Machine-learning estimates, not calculations

estimated r²SCAN+rVV10 predicts that R3m InGaZnO4(11-20) on P-3m1 BaMg2P2(0001) has a work of separation of 1.91 J m-2.
estimated r²SCAN+rVV10 gives a Cu₂O(111) (Pn3̄m)/ZnGa₂O₄(111) (Fd3̄m) junction a work of separation of 1.92 J m-2.
estimated r²SCAN+rVV10 gives an YSi₂(101̄0) (P6/mmm)/ZrAl₃(101) (I4/mmm) junction a work of separation of 2.44 J m-2.
estimated r²SCAN+rVV10 gives a CaCN₂(011̄2) (R3̄m)/B(011̄2) (R3̄m) junction a work of separation of 1.67 J m-2.
estimated r²SCAN+rVV10 gives I41md NbAs(103) on Im-3m Fe(110) a work of separation of 3.43 J m-2.
estimated r²SCAN+rVV10 predicts that a LaMg(111) (Pm3̄m)/V₂AlC(0001) (P6₃/mmc) junction has a work of separation of 2.81 J m-2.
estimated r²SCAN+rVV10 gives a TiTc(110) (Pm3̄m)/Ca₂Al₂O₅(010) (Ima2) junction (remark: this method failed a lab check: work of separation) a work of separation of 2.01 J m-2.
estimated r²SCAN+rVV10 gives Im-3m W(111) on R-3m Sb2Te3(0001) (remark: this method failed a lab check: work of separation) a work of separation of 2.37 J m-2.
estimated r²SCAN+rVV10 gives an Y(0001) coating on Ti-terminated 312 MAX-structured Ti₃AlC₂(0001) (remark: this method has passed no lab check, and failed one on pairs that react) a work of separation of 3.04 J m-2.
estimated r²SCAN+rVV10 predicts that a Bi(0001) coating on HfO₂(1̄11) (baddeleyite type) (remark: this method failed a lab check: a work of adhesion's change between two substrates) has a work of separation of 0.41 J m-2.
estimated r²SCAN+rVV10 gives a CuAu(101) coating on Ti-terminated 312 MAX-structured Ti₃AlC₂(0001) (remark: this method has passed no lab check, and failed one on pairs that react) a work of separation of 3.97 J m-2.
estimated r²SCAN+rVV10 gives a TiW(110) (Fd3̄m) [bcc (110)]/Co(111) (Fm3̄m) junction a work of separation of 5.28 J m-2.
estimated r²SCAN+rVV10 predicts that a HgIn(101̄4) (R3̄m)/LaMg₂(100) (Fd3̄m) junction has a work of separation of 2.28 J m-2.
estimated r²SCAN+rVV10 gives P63/mmc Co(10-10) on Pm-3m PrCd(100) a work of separation of 3.55 J m-2.
estimated r²SCAN+rVV10 gives Fd-3m LuRh2(100) on P-1 HfZrO4(001) [baddeleyite (001)] (remark: this method failed a lab check: work of separation) a work of separation of 2.32 J m-2.
estimated r²SCAN+rVV10 gives a HfRu(110) (Pm3̄m)/SrO₂(001) (I4/mmm) junction (remark: this method failed a lab check: work of separation) a work of separation of 5.86 J m-2.
estimated r²SCAN+rVV10 gives a MoC(101̄0) (P6̄m2)/FeSi(110) (P2₁3) junction (remark: this method failed a lab check: work of separation) a work of separation of 4.1 J m-2.
estimated r²SCAN+rVV10 gives a W(110) (Im3̄m)/Ni₃Se₂(101̄1) (R32) junction a work of separation of 2.84 J m-2.
estimated r²SCAN+rVV10 predicts that a LaCuOS(001) (P4/nmm)/NaF(100) (Fm3̄m) junction has a work of separation of 0.45 J m-2.
estimated r²SCAN+rVV10 predicts that a Nb₃B₂(100) (P4/mbm)/ZrCoBi(110) (F4̄3m) junction (remark: this method failed a lab check: work of separation) has a work of separation of 3.57 J m-2.
estimated r²SCAN+rVV10 predicts that a Zn(0001) coating on anti-rutile-structured Ti₂N(101) (remark: this method has passed no lab check, and failed one on pairs that react) has a work of separation of 2.53 J m-2.
estimated r²SCAN+rVV10 predicts that a WC(101̄0) (P6̄m2)/Ta₂N(0001) (P3̄1m) junction has a work of separation of 6.35 J m-2.
estimated r²SCAN+rVV10 predicts that a Cd(101̄0) (P6₃/mmc)/W(110) (Im3̄m) junction has a work of separation of 2.91 J m-2.
estimated r²SCAN+rVV10 predicts that a Pb(111) coating on MnP-structured PtSi(210) (remark: this method has passed no lab check, and failed one on pairs that react) has a work of separation of 1.35 J m-2.